According to ML-DFT (r2SCAN), CaCd$_3$O$_4$ in No. 215 has an averaged LO-phonon energy E$_{LO}$ of 59 meV.